Y<sub>6</sub>CoC<sub>4</sub> [Cmcm] was studied in ML-r2SCAN, where its K<sub>0</sub> equals 91 GPa.
Ti<sub>5</sub>In<sub>6</sub>Fe<sub>9</sub>As<sub>3</sub> [R-3] was studied in ML-r2SCAN, where its K<sub>0</sub> equals 102 GPa.
Hg4TeSe3 [Aea2] was studied in ML-r2SCAN, where its K<sub>0</sub> equals 44 GPa.
Within ML-r²SCAN+rVV10, SiAlTe [C2] is found to have a K<sub>0</sub> of 31 GPa.
HfTi<sub>4</sub>Ir [C2/m] was studied in ML-r2SCAN, where its K<sub>0</sub> equals 143 GPa.
Within ML-r2SCAN, F2CdSeS2 [Cmc21] is found to have a K<sub>0</sub> of 25 GPa.
CoNi<sub>9</sub>Sb<sub>2</sub> [P4/mmm] was studied in ML-r2SCAN, where its K<sub>0</sub> equals 194 GPa.
Within ML-r2SCAN, W<sub>2</sub>FeIrN [Pmm2] is found to have a K<sub>0</sub> of 306 GPa.
Zn<sub>16</sub>Bi<sub>2</sub>TeS<sub>17</sub> [P321] was studied in ML-r2SCAN, where its K<sub>0</sub> equals 67 GPa.
Within ML-r²SCAN+rVV10, LaYPb<sub>3</sub>Se<sub>4</sub>S [I-4] is found to have a K<sub>0</sub> of 55 GPa.
Within ML-r2SCAN, Tb<sub>8</sub>C<sub>4</sub>Se<sub>3</sub> [C2/m] is found to have a K<sub>0</sub> of 90 GPa.
Within ML-r2SCAN, ThCo<sub>2</sub>Sn [I-42m] is found to have a K<sub>0</sub> of 107 GPa.
Within ML-r²SCAN+U, manaksite (KNaMnSi<sub>4</sub>O<sub>10</sub>) is found to have a K<sub>0</sub> of 54 GPa.
Within ML-r2SCAN, In<sub>7</sub>Ga<sub>3</sub>Sn<sub>5</sub>Mo<sub>6</sub> [R3m] is found to have a K<sub>0</sub> of 101 GPa.
Within ML-r2SCAN, Ca5Si4 [C2/m] is found to have a K<sub>0</sub> of 49 GPa.
Within ML-r²SCAN+U, Co2IrO4 [P-4m2] is found to have a K<sub>0</sub> of 166 GPa.
Within ML-r2SCAN, Sr<sub>3</sub>Ir<sub>4</sub>In<sub>4</sub> [I-43m] is found to have a K<sub>0</sub> of 91 GPa.
Within ML-r2SCAN, Mo2OsB2 [P4/mbm] is found to have a K<sub>0</sub> of 342 GPa.
PtTeS<sub>4</sub> [C2/m] was studied in ML-r²SCAN+rVV10, where its K<sub>0</sub> equals 36 GPa.
Within ML-r2SCAN, YPu<sub>2</sub>N<sub>3</sub> [Immm] is found to have a K<sub>0</sub> of 157 GPa.
Ca<sub>6</sub>Y<sub>4</sub>MgTe<sub>13</sub> [P-1] was studied in ML-r²SCAN+rVV10, where its K<sub>0</sub> equals 41 GPa.
Pd<sub>6</sub>AgAu<sub>5</sub> [P2/m] was studied in ML-r2SCAN, where its K<sub>0</sub> equals 166 GPa.
Ba<sub>2</sub>LaCu<sub>2</sub>In [P4/mmm] was studied in ML-r2SCAN, where its K<sub>0</sub> equals 30 GPa.
LiBaSb [P6<sub>3</sub>/mmc] was studied in ML-r2SCAN, where its K<sub>0</sub> equals 32 GPa.